Properties predicted by machine learning (not simulated directly).

ML-r2SCAN+U gives monoclinic Sc<sub>2</sub>CuGe<sub>4</sub>WO<sub>13</sub> (P2<sub>1</sub>/c) a mean phonon frequency of 382 cm-1. ML-r²SCAN predicts that orthorhombic Rb<sub>2</sub>AgCuF<sub>8</sub> (Immm) has an estimated least direct gap of 1.63 eV. ML-r²SCAN gives orthorhombic Sr<sub>2</sub>Au<sub>3</sub>Sn (Imm2) an interband ε2 (1.5 eV) of 15.0. ML-r²SCAN gives orthorhombic SrMgAl<sub>2</sub>Si (Imm2) a reflectance (633 nm) of 49.4 %. ML-r²SCAN gives tetragonal SrIr<sub>2</sub>SnSe (P4/nmm) an interband ε2 (1.25 eV) of 22.4. ML-r²SCAN predicts that rhombohedral Al<sub>2</sub>AgTe (R-3m) has a cohesive energy of 3.08 eV/atom. ML-r²SCAN predicts that monoclinic RbLaPdO<sub>3</sub> (C2/m) has a mean sound speed of 2.87 km/s. ML-r²SCAN predicts that orthorhombic Gd<sub>35</sub>Zr<sub>5</sub>N<sub>28</sub>O<sub>10</sub> (Fmm2) has a resistivity times mean free path along best axis of 27.4 ×10⁻¹⁶ Ω m².